Machine-learning estimates, not calculations

At the estimated r2SCAN+rVV10 level, a hexagonal Ti(10-11)/cubic Laves phase NdMg2(111) stack shows an interfacial work of separation of 2.7 J m⁻².

According to estimated r2SCAN+rVV10, Pm-3m TmTl(110) on R-3c LaCuO3(10-14) has an interfacial work of separation of 4.3 J m⁻².

According to estimated r2SCAN+rVV10, a tetragonal TiAlN2(001) [rock salt (100)]/orthorhombic OsP2(010) stack (remark: this method failed a lab check: work of separation) has an interfacial work of separation of 2.4 J m⁻².

According to estimated r2SCAN+rVV10, a wurtzite-stannite Cu2HgSiS4(010)/monoclinic Nb2O5(001) stack has an interfacial work of separation of 0.5 J m⁻².

According to estimated r2SCAN+rVV10, an orthorhombic NbB(111)/cubic LuS(100) stack has an interfacial work of separation of 2.7 J m⁻².

According to estimated r2SCAN+rVV10, a cubic ScAl3(100)/hexagonal NbN(10-12) stack has an interfacial work of separation of 3.8 J m⁻².

According to estimated r2SCAN+rVV10, an orthorhombic YGe3(010)/orthorhombic Li2PdO2(001) stack (remark: this method failed a lab check: work of separation) has an interfacial work of separation of 2.3 J m⁻².

According to estimated r2SCAN+rVV10, a hexagonal YCu5(0001)/cubic GaSb(100) stack (remark: this method failed a lab check: work of separation) has an interfacial work of separation of 2 J m⁻².